Estimated by a model fitted to DFT

compound; functional; remark; work of separation [J/m^2]
Ba2HfS4 (001) grown on K2Te (110); surrogate r²SCAN+rVV10; -; 0.33
P4/mmm Ba2Nb5O9(001) on Pm-3m NdCd(100); surrogate r²SCAN+rVV10; -; 1.93
PtAl (111) grown on Ba5Nb4O15 (0001); surrogate r²SCAN+rVV10; this method failed a lab check: work of separation; 1.13
BaAg5 (11-21) grown on NbTe2 (10-1); surrogate r²SCAN+rVV10; -; 0.97
tetragonal YSi2 (001) grown on Bi2TeO5 (100); surrogate r²SCAN+rVV10; this method failed a lab check: work of separation; 0.75
Nb (110) grown on NdN (100); surrogate r²SCAN+rVV10; this method failed a lab check: work of separation; 2.34
Bi2In4S9 (001) grown on CaZrO3 (100); surrogate r²SCAN+rVV10; -; 1.26
HfSi (001) grown on cubic CuI (110); surrogate r²SCAN+rVV10; this method failed a lab check: work of separation; 1.09
Mo3Ge (100) grown on Ni2Si (001); surrogate r²SCAN+rVV10; -; 4.58
P6/mmm LaGa2(0001) on I4/m Ti5Te4(110); surrogate r²SCAN+rVV10; -; 1.52
P63/mmc CuS(0001) on P6422 TaSi2(10-10); surrogate r²SCAN+rVV10; -; 2.58
Fd-3m SrPd2(111) on P4/mmm MnPd(001); surrogate r²SCAN+rVV10; -; 2.22
Cmcm YGe(010) on P6/mmm YSi2(11-20); surrogate r²SCAN+rVV10; -; 1.58
PtS2 (0001) grown on LuVO4 (100); surrogate r²SCAN+rVV10; -; 0.37
Ta (100) grown on ZrSi2 (001); surrogate r²SCAN+rVV10; -; 3.89
Fm-3m BaS(100) on P63mc MgTe(10-10); surrogate r²SCAN+rVV10; -; 0.56